Machine-learning estimates for possibly hypothetical materials (not first-principles results):

formula & theory & remark & n-type barrier height [eV] \\
\hline
monolayer SnO on MoSi2(110) & ML-r2SCAN+rVV10 with HSE06 band edges & this method failed a lab check & 1.62 \\
1L Bi$_{2}$Te$_{3}$ contacted by NiAl(110) & ML-r2SCAN+rVV10 with HSE06 band edges & this method failed a lab check & -0.73 \\
1L ZrS$_{2}$ contacted by Ir(111) & ML-r2SCAN+rVV10 with HSE06 band edges & this method failed a lab check & 0.67 \\
1L BiOCl contacted by Cd(10$\bar{1}$0) & ML-r2SCAN+rVV10 with HSE06 band edges & this method failed a lab check & -0.29 \\
monolayer WSe2 on Sc(0001) & ML-r2SCAN+rVV10 with HSE06 band edges & this method failed a lab check & 0.69 \\
1L ZrSe$_{3}$ contacted by Zn(10$\bar{1}$0) & ML-r2SCAN+rVV10 with HSE06 band edges & this method failed a lab check & 0.38 \\
monolayer GaSe on Bi(0001) & ML-r2SCAN+rVV10 with HSE06 band edges & this method failed a lab check & 0.64 \\
1L α-In$_{2}$Se$_{3}$ (octahedral In down) contacted by Mo(110) & ML-r2SCAN+rVV10 with HSE06 band edges & this method failed a lab check & 0.19 \\
1L α-In$_{2}$Se$_{3}$ (tetrahedral In down) contacted by Ti$_{3}$C$_{2}$Cl$_{2}$ & ML-r2SCAN+rVV10 with HSE06 band edges & this method failed a lab check & 0.59 \\
1L WSi$_{2}$N$_{4}$ contacted by NiSi$_{2}$(110) & ML-r2SCAN+rVV10 with HSE06 band edges & this method failed a lab check & 1.58 \\
1L WSi$_{2}$N$_{4}$ contacted by Rh(111) & ML-r2SCAN+rVV10 with HSE06 band edges & this method failed a lab check & 1.37 \\
1L MoSe$_{2}$ contacted by Pb(111) & ML-r2SCAN+rVV10 with HSE06 band edges & this method failed a lab check & 0.48 \\
monolayer TiS3 on IrO2(110) & ML-r2SCAN+rVV10 with HSE06 band edges & this method failed a lab check & 0.15 \\
1L α-In$_{2}$Se$_{3}$ (octahedral In down) contacted by Sn(100) & ML-r2SCAN+rVV10 with HSE06 band edges & this method failed a lab check & -0.46 \\
1L α-In$_{2}$Se$_{3}$ (tetrahedral In down) contacted by Co(0001) & ML-r2SCAN+rVV10 with HSE06 band edges & this method failed a lab check & 0.14 \\
1L h-BN contacted by Bi(01$\bar{1}$2) & ML-r2SCAN+rVV10 with HSE06 band edges & this method failed a lab check & 2.90 \\
monolayer ZrSe3 on NiTe2 & ML-r2SCAN+rVV10 with HSE06 band edges & this method failed a lab check & 0.41 \\
monolayer WSSe (Se side down) on Ir(100) & ML-r2SCAN+rVV10 with HSE06 band edges & this method failed a lab check & 1.12 \\
1L MoSSe (S side down) contacted by Rh(110) & ML-r2SCAN+rVV10 with HSE06 band edges & this method failed a lab check & 0.71 \\
1L SnS$_{2}$ contacted by Re(0001) & ML-r2SCAN+rVV10 with HSE06 band edges & this method failed a lab check & 0.83 \\
monolayer WSSe (S side down) on PdTe2 & ML-r2SCAN+rVV10 with HSE06 band edges & this method failed a lab check & 0.77 \\
1L MoSSe (S side down) contacted by TaN(110) & ML-r2SCAN+rVV10 with HSE06 band edges & this method failed a lab check & 0.52 \\
1L BiOCl contacted by Cd(0001) & ML-r2SCAN+rVV10 with HSE06 band edges & this method failed a lab check & -0.36 \\
1L h-BN contacted by 1T-TaS$_{2}$ & ML-r2SCAN+rVV10 with HSE06 band edges & this method failed a lab check & 3.93 \\